Neural-network predictions for materials that may not exist (not calculations):

| Crystal | Symmetry | Method | Estimated energy gap [eV] |
|---|---|---|---|
| lithium hexafluoromanganate(IV) (Li2MnF6) | P42/mnm | ML-hybrid DFT (HSE06) | 5.00 |